Surrogate-model predictions

Compound & Method & Remark & W$_{sep}$ [J m⁻²] \\
\hline
InTaO$_4$(110)/KPrS$_2$(10$\bar{1}$4) stack & ML-r²SCAN+rVV10 & - & 0.88 \\
Sb(01$\bar{1}$5)/KNdS$_2$(0001) stack & ML-r²SCAN+rVV10 & this method failed a lab check: work of separation & 0.32 \\
P63/mmc Mo2GaC(0001) on P-3m1 Co2AlSi2(11-20) & ML-r²SCAN+rVV10 & - & 4.67 \\
Pd$_3$Sn(100)/PbBr$_2$(001) stack & ML-r²SCAN+rVV10 & this method failed a lab check: work of separation & 1.08 \\
Pt(111)/PrPt$_2$(110) stack & ML-r²SCAN+rVV10 & - & 3.71 \\
YSi(010)/KYS$_2$(10$\bar{1}$1) stack & ML-r²SCAN+rVV10 & this method failed a lab check: work of separation & 0.64 \\
LiZnN(110)/trigonal SiO$_2$(10$\bar{1}$1) stack & ML-r²SCAN+rVV10 & - & 2.03 \\
PtTe(0001)/Ca$_3$SiO(110) stack & ML-r²SCAN+rVV10 & this method failed a lab check: work of separation & 1.36 \\
Sc(0001) in contact with HfSi$_2$(101) & ML-r²SCAN+rVV10 & this method has passed no lab check, and failed one on pairs that react & 3.18 \\
La$_4$Ti$_3$O$_{12}$(10$\bar{1}$4)/AlGaAs$_2$(001) [zincblende (100)] stack & ML-r²SCAN+rVV10 & - & 1.21 \\
Cu(100)/RbSmO$_2$(0001) stack & ML-r²SCAN+rVV10 & this method failed a lab check: work of separation & 0.42 \\
RbTbSe$_2$(10$\bar{1}$4)/GaSb(110) stack & ML-r²SCAN+rVV10 & - & 0.39 \\
C2/m TaAs2(10-1) on P4/mmm TaRu(101) & ML-r²SCAN+rVV10 & - & 2.69 \\
Ti$_2$InN(10$\bar{1}$0)/Ni$_2$Si(001) stack & ML-r²SCAN+rVV10 & - & 2.56 \\
KErTe$_2$(0001)/hexagonal Si$_3$N$_4$(10$\bar{1}$0) stack & ML-r²SCAN+rVV10 & - & 0.88 \\
Ca(110)/Hf$_5$Al$_3$N(10$\bar{1}$0) stack & ML-r²SCAN+rVV10 & - & 1.82 \\
V$_3$Sb(100)/ScN(100) stack & ML-r²SCAN+rVV10 & this method failed a lab check: work of separation & 2.14 \\
CoPt(001)/BaAgSb(10$\bar{1}$2) stack & ML-r²SCAN+rVV10 & this method failed a lab check: work of separation & 2.19 \\
WC(10$\bar{1}$0)/NdHg(110) stack & ML-r²SCAN+rVV10 & - & 2.84 \\
MoC(10$\bar{1}$0)/FeNi$_3$(110) stack & ML-r²SCAN+rVV10 & - & 4.43 \\
Ru(10$\bar{1}$0)/TaAs(103) stack & ML-r²SCAN+rVV10 & - & 3.61 \\
GeSe(001)/KF(100) stack & ML-r²SCAN+rVV10 & - & 0.21 \\
LiTaO$_3$(11$\bar{2}$0)/rhombohedral InSe(0001) stack & ML-r²SCAN+rVV10 & - & 0.27 \\
P-6m2 WN(0001) on Pnma Sr2Ge(001) & ML-r²SCAN+rVV10 & this method failed a lab check: work of separation & 2.8 \\